{"compound": "amorphous gallium-germanium-silicon-tellurium (10 at.% Ga, 16 at.% Ge, 11 at.% Si and 63 at.% Te)", "method": "ML-r2SCAN+rVV10", "remark": "a learned potential made the glass", "density [g/cm3]": 5.02}
{"compound": "NpZnKSe3", "space_group": "Cmcm", "method": "ML-r²SCAN", "electronic contribution to the dielectric constant from r2SCAN": 5.80}